Estimates, from a fitted model

For each compound: ML-estimated band gap energy [eV]; ML-estimated volume per atom V₀ [Å³ per atom]
Al0.95Ga0.05As0.41Sb0.59 | 1.6 26.1
Y2N2S | 2.1 16.51
MgRuS3O12 (Pna21, #33) | 2.2 12.38
RuAs3 | 0.47 18.08
In2SiTe | 1.0 30.6
Bi2Cr3O12 | 2.0 14.40
ZnBi2Se3.47Te0.53 | 0.63 27.5
Se0.95Te0.05 | 1.7 27.7
Lu0.1Bi1.9Se3 | 0.44 28.3
Ag4.85Cu0.15PS4Cl2 | 2.6 21.4
Mg0.5Mn0.5GeN2 | 2.8 11.94
SnS1.45Se0.55 (P-3m1, #164) | 1.8 23.6
Y2MgO4 | 5.9 13.37
Cu3Ge2Te2S4 | 1.1 21.5
BrC5N5O3 | 3.8 14.91
RbH2Br3O9 | 5.2 14.86
Ba2NiSe4 | 0.47 27.7
Sr0.66Ca0.34Mn2O2 | 1.1 13.76
ZnSc2S0.29Se3.71 | 1.4 23.3
K6Ni2SnGe2O11 | 3.3 15.93
Lu2Zn5Se8 | 2.3 23.8
K3.68Na0.32HgP2 | 1.4 34.8
AsGaSe3 | 1.8 25.6
Na2CuSiS4 | 2.9 21.1